The numbers that follow are not calculations or measurements: all are machine-learned estimates of what the specified method would give. Some random noise has been added.

ML-estimated HSE06 puts the defect binding energy (pair and separate parts all uncharged, positive means bound) for substitutional H on the O site and substitutional Pd on the Ga site in adjacent positions in the Ga2O3 (C2/m) lattice at 0.6 eV.
If ML-estimated HSE06 is used for the Mo_i defect as a nearest neighbour of In at a site normally held by Sc in Sc2O3 (Ia-3), the resulting defect-pair binding energy (all species neutral, positive for attraction) is 0.4 eV.
According to ML-estimated HSE06, the binding energy (energy released when two neutral defects form a neutral pair) for one P atom in place of a host O atom and the Mn_i defect in adjacent positions in the bixbyite Sc2O3 lattice equals 3.02 eV.
Q: What is the ML-estimated HSE06 pair stabilization energy (energy saved by combining two neutral defects into a neutral complex) for the Na_i defect and substitutional Cl on the O site in adjacent positions in the rhombohedral LaAlO3 lattice? A: 0.30 eV.
Note on an extra vanadium atom between lattice sites with one Zn atom in place of a host Cu atom as its nearest neighbour in Cu2O: neutral-pair binding energy with ML-estimated HSE06 is 0.9 eV.
The table lists the ML-estimated HSE06 pair dissociation energy (energy needed to split the neutral pair into isolated neutral defects) for the nearest-neighbour configuration of Ba occupying one Cu site and one Cl atom in place of a host O atom in cuprite Cu2O as 0.6 eV.
The ML-estimated HSE06 functional places the neutral binding energy (referenced to the two isolated neutral defects, positive if pairing is favoured) for an extra Mo atom between lattice sites and interstitial F in adjacent positions in the wurtzite GaN lattice at about 4.1 eV.
For a system consisting of the first-neighbour pair formed by an extra W atom on the monolayer and N on the Se sublattice in monolayer MoSe2, the ML-estimated HSE06 pairing energy (isolated neutral defects minus neutral pair, positive if bound) is about 1.20 eV.
[ML-estimated HSE06] The binding energy (separated minus paired, all defects neutral) for Br at a site normally held by O immediately neighbouring the Ti vacancy in rutile TiO2 is about 5.2 eV.
For GaN in which a vacancy on the Ga sublattice has captured the Sc interstitial, the neutral binding energy (referenced to the two isolated neutral defects, positive if pairing is favoured) at the ML-estimated HSE06 level of theory is 9.9 eV.
System: a single Zn vacancy in the first coordination shell of the Al-on-Zn substitution in ZnSe (F-43m); functional: ML-estimated HSE06; binding energy (drop in energy from two distant neutral defects to one neutral pair): 2.6 eV.
